Neural-network predictions for real and hypothetical materials:

We ran ML-r²SCAN on Na2CrH6 (space group Fm-3m) and found that its static dielectric constant κ is 8.0.